Properties predicted by machine learning for possibly hypothetical materials (not calculations).

When ZnSrS$_2$ in P3m1 is calculated with ML-r2SCAN meta-GGA, the cohesive energy is 3.87 eV per atom. We ran ML-r2SCAN meta-GGA on Cu$_4$CdZnGe$_2$O$_8$ in P2/c and found that its cohesive energy is 4.28 eV per atom. We ran ML-r²SCAN+rVV10 on C11H8AgN3O3S in P-1 and found that its cohesive energy is 5.02 eV per atom. We ran ML-r²SCAN+rVV10 on Sn2InThTe4 in I4/mmm and found that its cohesive energy is 3.86 eV per atom.